Neural-network predictions for possibly hypothetical materials.

ML-r²SCAN+rVV10 with HSE06 band edges predicts that the CuAu (101)–GeO$_2$ (101) (rutile structure) interface has an electron barrier of 0.65 eV.